Estimates, from a fitted model

For each compound: ML-estimated highest phonon frequency [cm-1]; ML-estimated volume per atom [Å³]; ML-estimated polycrystalline bulk modulus [GPa]; ML-estimated characteristic Debye temperature [K]; ML-estimated linear thermal expansion coefficient [×10⁻⁶ K⁻¹]
WNa₂Br₆, 250 29.6 14 130 30.1
Sr₂Fe₀.₃₉Ni₀.₆₁Te₀.₉₁O₆ (C2/m), 750 12.43 140 409 10.9
CrMgSr₂O₆, 790 11.94 130 500 11.8
Gd₁.₈₄Tb₀.₁₆MnMgO₆, 690 11.28 170 482 9.6
Zn₂Cs₇H₁₁, 1200 24.5 10 164 27.8
Er₅Ge₂N₂, 440 19.38 110 324 10.5
PtCr₂O₄, 690 10.75 200 438 6.2
AgGeNO, 920 14.27 71 302 7.2
Mg₇Br₁₀ (C2/m), 310 26.2 22 205 28.8
Zr4AlNa3, 310 26.0 36 236 19.5
ScKCs₂I₆, 200 45.6 12 113 33.4
BeSiAs₂, 550 18.75 90 457 5.3
Hf₂K₂SeS₇, 440 24.6 33 224 19.4
FeCs₂C₄O₄, 1900 19.49 33 246 17.0
CaIr₀.₁₂Pt₀.₈₈O₃, 660 11.42 160 389 9.0
SBiF (Pnma), 360 20.2 45 197 18.4
Ta₂BaHfCaN₆, 850 14.07 160 409 8.6
CsHSe, 2000 29.9 13 128 29.6
ErSeBr, 210 29.9 26 172 15.6
MnTa₂O₄, 690 12.00 180 393 5.0
Tm6Si2O13, 950 12.51 150 426 8.0
Mn₂Rb₆O₅, 500 22.1 36 213 23.8
CuO2Cl, 860 15.92 28 242 22.1
Sr4S3, 250 29.9 46 268 17.7
NaOGeN, 880 13.18 80 481 10.2
Gd₃LiTe₂O₅, 580 17.27 76 277 14.7
K₂NaGa₀.₉₈Cr₀.₀₂F₆, 550 14.00 49 403 25.6
BeSiP2 (I-42d), 610 16.52 100 656 4.3
Zr₃Sb, 240 22.4 100 213 9.6
K₇Ga₃O₈, 660 17.50 50 322 20.3
CuBaO₂, 540 16.12 90 326 14.0
Rb₃PS₄, 590 30.1 18 169 33.7